Q: What does ML-r2SCAN on a learned potential's paths give for Si vacancy migration in monoclinic K3NaMg2Si2O8 (space group Pc, #7) (ion charge: 2, path: the easiest)?
A: The migration energy ΔE_m is 2.10 eV.

Q: What does ML-r2SCAN on a learned potential's paths give for Ge migration by the vacancy mechanism in AuGe2 (space group R-3m) (path: the easiest)?
A: The migration energy ΔE_m is 0.36 eV.

Q: What does ML-HSE06 on a learned potential's paths give for Ca vacancy migration in antifluorite Ca2Ge (ion charge: 2, path: the easiest)?
A: The migration energy ΔE_m is 0.50 eV.

Q: What does ML-r2SCAN on a learned potential's paths give for interstitial Zn (Zn_i) diffusion in monoclinic zinc tantalum oxide (Zn3Ta2O8) (space group C2/c, #15) (ion charge: 2, path: the easiest)?
A: The migration energy ΔE_m is 0.57 eV.

Task: estimate the ML-HSE06 on a learned potential's paths result for interstitial Ag (Ag_i) diffusion in orthorhombic AgCdSI (space group Pmma, #51) (ion charge: 1, path: the easiest).
Answer: migration energy ΔE_m 0.10 eV

Task: estimate the ML-HSE06 on a learned potential's paths result for Cu vacancy migration in tetragonal CuSbSe2 (space group I-42d, #122) (ion charge: 1, path: the easiest).
Answer: migration energy ΔE_m 0.65 eV

Q: What does ML-r2SCAN on a learned potential's paths give for interstitial O (O_i) diffusion in orthorhombic vanadium titanium oxide (VTi8O7) (space group Cmmm, #65) (path: the easiest)?
A: The migration energy ΔE_m is 1.65 eV.

Q: What does ML-r2SCAN on a learned potential's paths give for Rb vacancy migration in monoclinic rubidium tungsten sulfide (Rb2WS4) (space group C2/m, #12) (ion charge: 3, path: the easiest)?
A: The migration energy ΔE_m is 0.50 eV.